# Approximate values from a learned model

According to ML-DFT-r2SCAN, amorphous Na0.53Bi0.47O0.388N0.388 (remark: a learned potential made the glass) has an εs of 18. At the ML-DFT-r2SCAN level, amorphous Sn55Mg38Ti7 oxide (remark: a learned potential made the glass) shows an εs of 14. At the ML-DFT-r2SCAN level, amorphous Si₃₄.₃Zr₃O₃₈.₉N₂₃.₈ (remark: a learned potential made the glass) shows an εs of 6.5. According to ML-DFT-r2SCAN, amorphous Si₁₄.₉Mg₁₄.₅Ba₁₃.₂O₅₇.₄ (remark: a learned potential made the glass) has an εs of 10. At the ML-DFT-r2SCAN level, amorphous SiN:H (36 at.% Si, 57 at.% N and 7 at.% H, ρ = 2.869 g/cm³) (remark: a learned potential made the glass) shows an εs of 8. According to ML-DFT-r2SCAN, amorphous Hf₁₇.₆Al₁₀.₉Zr₆.₇O₆₄.₉ (remark: a learned potential made the glass) has an εs of 17. According to ML-DFT-r2SCAN, amorphous Hf₂₇.₃Ba₉.₁O₆₃.₆ (remark: a learned potential made the glass) has an εs of 17. According to ML-DFT-r2SCAN, amorphous Si₂₄.₄Al₇.₉P₂.₁O₆₅.₇ (remark: a learned potential made the glass) has an εs of 4.3. At the ML-DFT-r2SCAN level, amorphous In₂₈.₅Ga₉.₁Ti₂O₆₀.₄ (remark: a learned potential made the glass) shows an εs of 16. At the ML-DFT-r2SCAN level, amorphous Zr₁₈.₁Pb₁₀.₇Hf₈.₁O₆₃.₁ (remark: a learned potential made the glass) shows an εs of 23. According to ML-DFT-r2SCAN, amorphous indium-germanium-arsenic-selenium (31 at.% In, 28 at.% Ge, 17 at.% As and 24 at.% Se) (remark: a learned potential made the glass) has an εs of 25. According to ML-DFT-r2SCAN, amorphous Zr₂₄.₇Ti₈.₇O₆₆.₇ (remark: a learned potential made the glass) has an εs of 25. At the ML-DFT-r2SCAN level, amorphous Zr₃₄La₅.₅O₂₉N₃₁.₅ (remark: a learned potential made the glass) shows an εs of 29. According to ML-DFT-r2SCAN, amorphous Zn₂₆.₁Mg₁₂.₄W₅.₈O₅₅.₈ (remark: a learned potential made the glass) has an εs of 13. At the ML-DFT-r2SCAN level, amorphous Fe82La18 oxynitride with 47% N (remark: a learned potential made the glass) shows an εs of 19. According to ML-DFT-r2SCAN, amorphous Zn₃₃.₇Hf₉In₂.₂O₅₅.₁ (remark: a learned potential made the glass) has an εs of 15. According to ML-DFT-r2SCAN, amorphous germanium-tellurium-sulfur (60 at.% Ge, 14 at.% Te and 26 at.% S) (remark: a learned potential made the glass) has an εs of 24. At the ML-DFT-r2SCAN level, amorphous Y47Si42Ca11 oxide (remark: a learned potential made the glass) shows an εs of 12. At the ML-DFT-r2SCAN level, amorphous In₁₆.₅Sn₁₆.₂Ga₄O₆₃.₂ (remark: a learned potential made the glass) shows an εs of 15. At the ML-DFT-r2SCAN level, amorphous Sc₃₀.₄La₉.₆O₆₀ (remark: a learned potential made the glass) shows an εs of 22. According to ML-DFT-r2SCAN, amorphous Si58B23Al13P6 oxide (remark: a learned potential made the glass) has an εs of 4.0. According to ML-DFT-r2SCAN, amorphous Ta₂₆.₈Sn₂O₇₁.₁ (remark: a learned potential made the glass) has an εs of 19. According to ML-DFT-r2SCAN, amorphous Sn₂₈.₈Al₃Ti₂O₆₆.₂ (remark: a learned potential made the glass) has an εs of 15. At the ML-DFT-r2SCAN level, amorphous Hf₁₆.₅La₁₂.₁Sc₈.₁O₆₃.₃ (remark: a learned potential made the glass) shows an εs of 22. According to ML-DFT-r2SCAN, amorphous Te35La27S38 (remark: a learned potential made the glass) has an εs of 26. According to ML-DFT-r2SCAN, amorphous Ti₂₄.₂K₁₈.₃O₅₇.₅ (remark: a learned potential made the glass) has an εs of 14. According to ML-DFT-r2SCAN, amorphous germanium-arsenic-selenium (4 at.% Ge, 48 at.% As and 48 at.% Se) (remark: a learned potential made the glass) has an εs of 11. At the ML-DFT-r2SCAN level, amorphous Ta70Nb30 oxynitride with 36% N (remark: a learned potential made the glass) shows an εs of 26. At the ML-DFT-r2SCAN level, amorphous Al₁₈.₄Ti₁₁Ta₆O₆₄.₆ (remark: a learned potential made the glass) shows an εs of 15. According to ML-DFT-r2SCAN, amorphous Sb22Te44Se34 (remark: a learned potential made the glass) has an εs of 35. According to ML-DFT-r2SCAN, amorphous gallium-germanium-silicon-arsenic (8 at.% Ga, 4 at.% Ge, 77 at.% Si and 11 at.% As) (remark: a learned potential made the glass) has an εs of 15. At the ML-DFT-r2SCAN level, amorphous Si₂₆.₁Sr₃.₈Y₃.₁Ta₁.₇O₆₅.₂ (remark: a learned potential made the glass) shows an εs of 6.4.